Cu4SCl5O (space group P2/m)
functional: ML-r2SCAN
formation energy: -0.66 eV per atom

RhNbO4 (space group I41md)
functional: ML-HSE06
electronic permittivity: 6.82

SrBaAl2Si2N6 (space group P1)
functional: ML-r2SCAN
electron effective mass: 1.10 electron masses

HoHg(110)/InGaO3(10-12)
functional: ML-r²SCAN+rVV10 with HSE06 band edges
remark: this method failed a lab check; 4f levels left out
electron barrier: -0.44 eV

amorphous La0.47Si0.42Al0.11O1.71
functional: ML-r²SCAN+rVV10
remark: a learned potential made the glass
Young's modulus: 79 GPa

InP/Al0.9Nb0.1O1.6 interface
functional: ML-r²SCAN with hybrid band edges
remark: a learned potential made the glass; this method failed a lab check
electron barrier: 2.58 eV

KMg4Al9Si9O36 (space group P1), at 300 K
functional: ML-r2SCAN
isotopically pure lattice thermal conductivity: 6.3 W/(m K)

amorphous As44Te31Se25
functional: ML-r²SCAN with HSE06's shift
remark: a learned potential made the glass; this method failed a lab check
estimated Tauc gap: 0.95 eV

Sn2GeMoO4F8 (space group C2/m)
functional: ML-GW (G₀W₀@HSE06)
estimated band gap: 3.82 eV

Zr3NbSi8P4 (space group Imm2)
functional: ML-r2SCAN
phonon-limited resistivity at 300 K: 32.4 μΩ cm

RaSrInWO6 (space group C2/c)
functional: ML-HSE06
estimated band gap: 1.66 eV

junction between CaZr0.25Sn0.75O3 and La0.5Y0.5Al0.75Lu0.25O3, (001) orientation, at the in-plane lattice constant of SrTiO3
functional: an ML model of a dielectric-dependent hybrid + SOC
remark: this method failed a lab check
hole barrier from the first layer into the second: -0.83 eV

iodine in molybdenum at 450 K
functional: ML-r2SCAN
free energy of segregation to grain boundaries: -1.77 eV

Mg6As2Te3 (space group I4/mmm), at 300 K
functional: ML-r²SCAN+rVV10
isotopically pure lattice thermal conductivity: 2.06 W/(m K)

LiTcAgAsO8 (space group P-1)
functional: ML-r²SCAN and r²SCAN+rVV10
static dielectric constant: 8.6

amorphous Al0.57Bi0.18Si0.17Zn0.08O1.545
functional: ML-r²SCAN+rVV10
remark: a learned potential made the glass
Young's modulus: 100 GPa

Ca2TaPt9 (space group P4/mmm)
functional: ML-r2SCAN
bulk modulus: 189 GPa

KTiH4 (space group I4/mmm)
functional: ML-r2SCAN
phonon-limited resistivity at 300 K: 37.0 μΩ cm

Ba3AsP2 (space group P-62m)
functional: ML-r²SCAN+rVV10
hole mass: 0.93 m_e

junction between Ba0.5Pb0.5TiO3 and Ba0.5Pb0.5SnO3, (001) orientation, at the in-plane lattice constant of SrSnO3
functional: an ML model of a dielectric-dependent hybrid + SOC
remark: this method failed a lab check
electron barrier from the first layer into the second: -0.20 eV

Sr3FeO (space group Pm-3m), (211) slab
functional: ML-r²SCAN+rVV10
work function: 2.56 eV

NdCTaO6 (space group Pna21)
functional: ML-r²SCANh
electronic permittivity: 3.73

PbNbO3 (space group Pnma), (011) slab
functional: ML-PBEsol
surface energy: 0.62 J/m²

Mg4ZnS5 (space group I4/m)
functional: ML-r²SCAN, quasi-harmonic to first order
mean linear thermal expansion at 300 K by r2SCAN: 16.6 10⁻⁶/K

Hf(OH)2·H2O (space group Cc)
functional: ML-r2SCAN
electronic permittivity by r2SCAN: 3.29

Be7Po7Sb3S2 (space group P-1)
functional: ML-r2SCAN
mean lattice thermal conductivity with one isotope of each element at 300 K by the Boltzmann equation in r2SCAN: 7.2 W/(m K)

amorphous Sr0.56Si0.23Sc0.21O1.335
functional: ML-HSE06
remark: a learned potential made the glass
estimated gap with tail states: 4.82 eV

Al2O3/CuTa interface, with 7 O/nm² at the interface
functional: ML-r2SCAN
remark: a learned potential made the glass
unrelaxed work of separation: 2.38 J/m²

Mn3Te4 (space group Fd-3m), (100) slab
functional: ML-r2SCAN
work function: 5.17 eV

Si/AlDyO3 interface
functional: ML-r²SCAN with hybrid band edges
remark: a learned potential made the glass; this method failed a lab check; 4f levels left out
electron barrier: 1.73 eV

Na2Li2Mn2Ga2Se9 (space group P3m1), chromium atom occupying a manganese lattice site (Cr_Mn)
functional: ML-r²SCAN+rVV10 with HSE06 band edges
remark: further charges may be stable
transition level above valence band (+1/0): 0.31 eV

HfO2/crystalline Pd3OsC4 interface
functional: ML-r2SCAN
remark: a learned potential made the glass
unrelaxed work of separation: 1.64 J/m²